## 4H-SiC(0001) contacted by Zr₆FeAl₂
ML-r2SCAN with HSE06 band edges results
remark: this method failed a lab check
electron injection barrier: 0.94 eV

## Sn₃Hg₃Tm₂ (Pmmm, #47)
ML-r2SCAN results
bulk modulus K: 67 GPa

## Sn₂Mg₆Si (Immm, #71)
ML-r2SCAN results
m_h: 0.311 m_0

## trigonal Ge₂Sb₂Te₅(0001)/cuprite Cu₂O(111) heterojunction
ML-r2SCAN+rVV10 with HSE06 band edges results
ΔE_v (Ge₂Sb₂Te₅ relative to Cu₂O): 0.52 eV

## BeSrGeO₄ (I4̄, #82)
ML-HSEsol results
static dielectric constant: 8.6

## CoCa₂O₄ (P1̄, #2)
ML-r2SCAN results
predicted electronic band gap: 0.88 eV

## CsInFe2S4 (P21/c)
ML-HSE06 results
predicted electronic band gap: 2.52 eV

## In₀.₁₈₇₅Al₀.₅₆₂₅Ga₀.₂₅Sb/In₀.₅₆₂₅Al₀.₁₂₅Ga₀.₃₁₂₅As₀.₈₇₅Sb₀.₁₂₅, strained to ZnSe (110)
ML-HSE06 with spin–orbit coupling results
remark: this method failed a lab check
ΔE_c (In₀.₅₆₂₅Al₀.₁₂₅Ga₀.₃₁₂₅As₀.₈₇₅Sb₀.₁₂₅ relative to In₀.₁₈₇₅Al₀.₅₆₂₅Ga₀.₂₅Sb): -0.12 eV

## Al₂GeS (I4̄2d, #122)
ML-r2SCAN results
high-frequency dielectric constant: 8.9

## a-Co-Y-Fe (14 at.% Y and 8 at.% Fe, balance Co)
ML-r2SCAN results
remark: a learned potential made the glass
formation energy E_f: 0.03 eV atom⁻¹

## HfO₂ with a Ni₃Zr metal gate, interfacial oxygen 7 nm⁻²
ML-r2SCAN results
remark: a learned potential made the glass
unrelaxed work of separation: 3.51 J m⁻²

## Pd₉Mg₂La (P4/mmm, #123)
ML-r2SCAN results
predicted electronic band gap: 0.00 eV